tungsten(100) [Im-3m]/monoclinic NdCuS2(011)
functional: ML-r2SCAN+rVV10 with HSE06 band edges
remark: this method failed a lab check; 4f levels left out
barrier height Φ_Bn: 0.7 eV

cubic Ti3AlC(100)/rhombohedral bismuth telluride (0001)
functional: ML-r2SCAN+rVV10 with HSE06 band edges
remark: this method failed a lab check
barrier height Φ_Bn: -0.7 eV

tetragonal dihafnium silicide (211)/tetragonal Ba2OTe(001), lattice match 2
functional: ML-r2SCAN+rVV10 with HSE06 band edges
remark: this method failed a lab check
barrier height Φ_Bn: 0.2 eV

hexagonal tungsten diboride (0001)/orthorhombic CsCuO(110)
functional: ML-r2SCAN+rVV10 with HSE06 band edges
remark: this method failed a lab check
barrier height Φ_Bn: 1.7 eV

cubic yttrium sesquicarbide (100)/cubic carbon(100)
functional: ML-r2SCAN+rVV10 with HSE06 band edges
remark: this method failed a lab check
barrier height Φ_Bn: 4.2 eV

cubic LaMg3(100)/tetragonal strontium orthotitanate (001)
functional: ML-r2SCAN+rVV10 with HSE06 band edges
remark: this method failed a lab check
barrier height Φ_Bn: -0.1 eV

tetragonal iron platinum (101)/tetragonal SrZnF4(101)
functional: ML-r2SCAN+rVV10 with HSE06 band edges
remark: this method failed a lab check
barrier height Φ_Bn: 2.6 eV

hexagonal carbon(0001)/cubic dysprosium oxide (110)
functional: ML-r2SCAN+rVV10 with HSE06 band edges
remark: this method failed a lab check; 4f levels left out
barrier height Φ_Bn: 4.0 eV

orthorhombic YGe(010)/rhombohedral Bi2Te2Se(0001)
functional: ML-r2SCAN+rVV10 with HSE06 band edges
remark: this method failed a lab check
barrier height Φ_Bn: -0.9 eV

tetragonal titanium aluminide (001)/orthorhombic Pb2OClF(001)
functional: ML-r2SCAN+rVV10 with HSE06 band edges
remark: this method failed a lab check
barrier height Φ_Bn: 0.8 eV

Pnma Ru2Si(001) on P21/c BaO2H2(001)
functional: ML-r2SCAN+rVV10 with HSE06 band edges
remark: this method failed a lab check
barrier height Φ_Bn: 2.5 eV

cubic praseodymium dihydride (111)/hexagonal silicon nitride (10-10)
functional: ML-r2SCAN+rVV10 with HSE06 band edges
remark: this method failed a lab check; 4f levels left out
barrier height Φ_Bn: 3.3 eV

P63/mmc Ti(10-11) on Fm-3m PbF2(110)
functional: ML-r2SCAN+rVV10 with HSE06 band edges
remark: this method failed a lab check
barrier height Φ_Bn: 1.7 eV

hexagonal ruthenium(0001)/cubic ceria(111)
functional: ML-r2SCAN+rVV10 with HSE06 band edges
remark: this method failed a lab check
barrier height Φ_Bn: 0.8 eV

Fm-3m LaBi(100) on Fm-3m HfO2(111)
functional: ML-r2SCAN+rVV10 with HSE06 band edges
remark: this method failed a lab check
barrier height Φ_Bn: 1.1 eV

cubic PrCd(100)/cubic rubidium fluoride (100), lattice match 2
functional: ML-r2SCAN+rVV10 with HSE06 band edges
remark: this method failed a lab check; 4f levels left out
barrier height Φ_Bn: 0.3 eV

cubic platinum(111)/rhombohedral yttrium oxyfluoride (0001), lattice match 2
functional: ML-r2SCAN+rVV10 with HSE06 band edges
remark: this method failed a lab check
barrier height Φ_Bn: 4.2 eV

tetragonal CoPt(101)/monoclinic gadolinium tantalate (11-1), lattice match 4
functional: ML-r2SCAN+rVV10 with HSE06 band edges
remark: this method failed a lab check; 4f levels left out
barrier height Φ_Bn: 2.0 eV

cubic Cu3Au(111)/tetragonal lanthanum copper oxysulfide (001)
functional: ML-r2SCAN+rVV10 with HSE06 band edges
remark: this method failed a lab check
barrier height Φ_Bn: 2.1 eV

orthorhombic Y3Ge4(001)/tetragonal Ca4Bi2O(001)
functional: ML-r2SCAN+rVV10 with HSE06 band edges
remark: this method failed a lab check
barrier height Φ_Bn: 0.7 eV

P42/mnm MoO2(100) on R-3c Al2O3(01-12)
functional: ML-r2SCAN+rVV10 with HSE06 band edges
remark: this method failed a lab check
barrier height Φ_Bn: 4.6 eV

cubic aluminum(111)/trigonal titanium disulfide (0001)
functional: ML-r2SCAN+rVV10 with HSE06 band edges
remark: this method failed a lab check
barrier height Φ_Bn: 0.3 eV

cubic HfRu(110)/cubic copper(I) iodide (111)B, lattice match 3
functional: ML-r2SCAN+rVV10 with HSE06 band edges
remark: this method failed a lab check
barrier height Φ_Bn: 1.6 eV

cubic tantalum(110)/orthorhombic barium titanate (100)
functional: ML-r2SCAN+rVV10 with HSE06 band edges
remark: this method failed a lab check
barrier height Φ_Bn: 0.3 eV

hexagonal nickel nitride (11-21)/hexagonal silicon nitride (10-10)
functional: ML-r2SCAN+rVV10 with HSE06 band edges
remark: this method failed a lab check
barrier height Φ_Bn: 4.0 eV

Pm-3m CoGa(110) on Fm-3m MgO(100)
functional: ML-r2SCAN+rVV10 with HSE06 band edges
remark: this method failed a lab check
barrier height Φ_Bn: 3.9 eV

cubic holmium arsenide (100)/cubic SiGe(110)
functional: ML-r2SCAN+rVV10 with HSE06 band edges
remark: this method failed a lab check; 4f levels left out
barrier height Φ_Bn: 0.7 eV

orthorhombic dinickel germanide (101)/rhombohedral indium fluoride (01-12)
functional: ML-r2SCAN+rVV10 with HSE06 band edges
remark: this method failed a lab check
barrier height Φ_Bn: 1.3 eV

Fm-3m Ir(111) on C2/c LaNbO4(010)
functional: ML-r2SCAN+rVV10 with HSE06 band edges
remark: this method failed a lab check
barrier height Φ_Bn: 1.5 eV

cubic Mo3Ge(111)/rhombohedral Ge4As2Te7(0001)
functional: ML-r2SCAN+rVV10 with HSE06 band edges
remark: this method failed a lab check
barrier height Φ_Bn: 0.1 eV

cubic holmium monotelluride (100)/tetragonal Ca4Bi2O(001)
functional: ML-r2SCAN+rVV10 with HSE06 band edges
remark: this method failed a lab check; 4f levels left out
barrier height Φ_Bn: 0.4 eV

cubic thorium monotelluride (110)/orthorhombic zinc orthostannate (010) [spinel (110)]
functional: ML-r2SCAN+rVV10 with HSE06 band edges
remark: this method failed a lab check
barrier height Φ_Bn: -0.2 eV